Estimates for ideal, clean interfaces

a film of BaZnOS (010) on SrTiO3 (100) was studied in surrogate r²SCAN+rVV10, where its work of separation (WoS) equals 0.54 J/m2.